Estimated by a model fitted to DFT

cubic aluminum arsenide (100) grown on defect chalcopyrite zinc indium selenide (100)
functional: estimated r2SCAN+rVV10
work of separation: 2.5 J/m2

I4/mcm Hf2Ge(112) on P63/mmc Cd(0001)
functional: estimated r2SCAN+rVV10
work of separation: 2.1 J/m2

hexagonal vanadium aluminum carbide (0001) grown on tetragonal iron platinum (100)
functional: estimated r2SCAN+rVV10
work of separation: 5.2 J/m2

defect chalcopyrite zinc aluminum telluride (100) grown on hexagonal tungsten diselenide (0001)
functional: estimated r2SCAN+rVV10
work of separation: 0.2 J/m2

hexagonal beryllium(0001) grown on cubic gallium phosphide (111)A
functional: estimated r2SCAN+rVV10
remark: this method failed a lab check: work of separation
work of separation: 1.4 J/m2

Pnma TiSi(110) on P-1 HfZrO4(001) [baddeleyite (001)]
functional: estimated r2SCAN+rVV10
remark: this method failed a lab check: work of separation
work of separation: 1.7 J/m2

R-3m HgIn(01-12) on P63/mmc NiAs(10-11)
functional: estimated r2SCAN+rVV10
work of separation: 1.7 J/m2

cubic LaRu₂(111) grown on C54 RuAl₂(001)
functional: estimated r2SCAN+rVV10
remark: this method failed a lab check: work of separation
work of separation: 2.5 J/m2

orthorhombic CaAg(010) grown on tetragonal lead chlorofluoride (001)
functional: estimated r2SCAN+rVV10
remark: this method failed a lab check: work of separation
work of separation: 1 J/m2

cubic LaMg(100) grown on hexagonal palladium monotelluride (101̄0)
functional: estimated r2SCAN+rVV10
work of separation: 2.4 J/m2

hexagonal SrAg₅(101̄0) grown on orthorhombic tungsten ditelluride (001)
functional: estimated r2SCAN+rVV10
work of separation: 1 J/m2

tetragonal molybdenum dioxide (100) grown on cubic argon(111)
functional: estimated r2SCAN+rVV10
remark: this method failed a lab check: work of separation
work of separation: 0.2 J/m2

I4/mcm CoSn2(101) on I4/mcm Zr2Ni(101)
functional: estimated r2SCAN+rVV10
work of separation: 3.4 J/m2

rhodium(111)/bismite-type bismuth oxide (1̄01) interface
functional: estimated r2SCAN+rVV10
remark: this method failed a lab check: a work of adhesion's change between two substrates
work of separation: 1.2 J/m2

P4/mmm CuAu(001) on P63/mmc BaAgSb(0001)
functional: estimated r2SCAN+rVV10
remark: this method failed a lab check: work of separation
work of separation: 0.8 J/m2

A15 Nb₃Te(110) grown on monoclinic Hf₂Te(001)
functional: estimated r2SCAN+rVV10
work of separation: 2.6 J/m2

orthorhombic scandium(III) sulfide (001) grown on rhombohedral RbTbSe₂(101̄4)
functional: estimated r2SCAN+rVV10
work of separation: 0.6 J/m2

orthorhombic palladium disulfide (001) grown on orthorhombic bismuth indate (100)
functional: estimated r2SCAN+rVV10
work of separation: 0.4 J/m2

tetragonal diiron boride (001) grown on triclinic calcium pyrovanadate (101)
functional: estimated r2SCAN+rVV10
remark: this method failed a lab check: work of separation
work of separation: 1 J/m2

orthorhombic potassium cuprate(III) (010) grown on hexagonal beryllium oxide (101̄0)
functional: estimated r2SCAN+rVV10
work of separation: 0.4 J/m2

rhombohedral diyttrium carbide (0001) grown on rhombohedral Ti₈C₅(011̄2)
functional: estimated r2SCAN+rVV10
work of separation: 2.4 J/m2

iron(110)/rock salt-type vanadium carbide (001) interface
functional: estimated r2SCAN+rVV10
remark: this method has passed no lab check, and failed one on pairs that react
work of separation: 3.7 J/m2

Fm-3m Ag(111) on Cmcm ScGe2(021)
functional: estimated r2SCAN+rVV10
work of separation: 1.9 J/m2

hexagonal niobium diboride (101̄1) grown on rutile-type ruthenium dioxide (100)
functional: estimated r2SCAN+rVV10
work of separation: 3.2 J/m2